According to ML-DFT-r2SCAN, AlCuNd (P6$_{3}$/mmc, #194) has a volume-normalized absorption cross section of a small nanosphere in water (400–700 nm) of 23 μm²/μm³.

According to ML-DFT-r2SCAN, CRuZr (P$\bar{6}$2m, #189) has a volume-normalized absorption cross section of a small nanosphere in water (400–700 nm) of 8.4 μm²/μm³.

According to ML-r²SCAN+rVV10, BiInPdSe$_{3}$ (Cmcm, #63) has a volume-normalized absorption cross section of a small nanosphere in water (400–700 nm) of 11 μm²/μm³.

According to ML-DFT-r2SCAN, Ga$_{2}$IrLaPd (P4/nmm, #129) has a volume-normalized absorption cross section of a small nanosphere in water (400–700 nm) of 19 μm²/μm³.